A fitted model's guesses for possibly hypothetical materials (not calculations).

1. amorphous 77Al2O3–23Lu2O3 (mol%): ML-r²SCAN (remark: a learned potential made the glass) static dielectric constant 10
2. amorphous Si73Al27 oxynitride with 40% N: ML-r²SCAN (remark: a learned potential made the glass) static dielectric constant 6.8
3. a-Al0.62Ba0.38O1.002N0.205: ML-r²SCAN (remark: a learned potential made the glass) static dielectric constant 12
4. amorphous 65.8TiO2–29La2O3–5.2ZrO2 (mol%): ML-r²SCAN (remark: a learned potential made the glass) static dielectric constant 25
5. amorphous 52.4SiO2–23.5MgO–17.1HfO2–7Al2O3 (mol%): ML-r²SCAN (remark: a learned potential made the glass) static dielectric constant 8
6. amorphous Zr39Co36Ta20Si5 oxide: ML-r²SCAN (remark: a learned potential made the glass) static dielectric constant 18
7. amorphous 69HfO2–16GeO2–8SiO2–7ZrO2 (mol%): ML-r²SCAN (remark: a learned potential made the glass) static dielectric constant 16
8. amorphous 89.5BaO–10.5Y2O3 (mol%): ML-r²SCAN (remark: a learned potential made the glass) static dielectric constant 18
9. amorphous 78.7SnO2–12.4In2O3–9ZnO (mol%): ML-r²SCAN (remark: a learned potential made the glass) static dielectric constant 15
10. amorphous Si70H30 at 1.901 g/cm³: ML-r²SCAN (remark: a learned potential made the glass) static dielectric constant 11
11. a-N51Si42B7 (ρ = 2.400 g/cm³): ML-r²SCAN (remark: a learned potential made the glass) static dielectric constant 8
12. amorphous 83TiO2–17BaO (mol%): ML-r²SCAN (remark: a learned potential made the glass) static dielectric constant 26